Approximate values from a learned model for real and hypothetical materials (not simulated directly).

With ML-DFT-r2SCAN, we obtain for BaSm2Te4Pd2O2 (space group P21/m, monoclinic) (absolute temperature 300 K) a phonon thermal conductivity of the isotopically pure crystal of 1.1 W/(m·K).
With ML-r2SCAN+rVV10, we obtain for Ag4Ga4Ra2Te3S7 (space group R3m, rhombohedral) a r2SCAN-BTE orientationally averaged lattice thermal conductivity at 300 K in the isotopically pure limit of 0.4 W/(m·K).
With ML-DFT-r2SCAN, we obtain for NaTl3Se2O6 (space group P-3m1, trigonal) (absolute temperature 300 K) a phonon thermal conductivity of the isotopically pure crystal of 0.6 W/(m·K).
Calculations on GaCoAc2O6 (space group R-3, rhombohedral) (absolute temperature 300 K) with ML-r2SCAN+U yield a phonon thermal conductivity of the isotopically pure crystal of 4 W/(m·K).
With ML-r2SCAN+rVV10, we obtain for Sn6Ge7Te10S3 (space group R3, rhombohedral) (temperature: 300) a r2SCAN-BTE orientationally averaged lattice thermal conductivity at 300 K in the isotopically pure limit of 1.0 W/(m·K).
Calculations on Ni4Ti3As4 (space group P-43m, cubic) (absolute temperature 300 K) with ML-DFT-r2SCAN yield a phonon thermal conductivity of the isotopically pure crystal of 15 W/(m·K).
Calculations on KVO3 (space group Pbcn) (temperature: 300) with ML-DFT-r2SCAN yield a r2SCAN-BTE orientationally averaged lattice thermal conductivity at 300 K in the isotopically pure limit of 1.1 W/(m·K).
With ML-DFT-r2SCAN, we obtain for PdNb2Na2Rb2F18 (space group P3, trigonal) (absolute temperature 300 K) a phonon thermal conductivity of the isotopically pure crystal of 0.5 W/(m·K).